crystal & theory & rigid work of separation [J/m^2] \\
\hline
PtTe/single-layer Bi$_2$Te$_3$ & ML-r2SCAN+rVV10 & 0.31 \\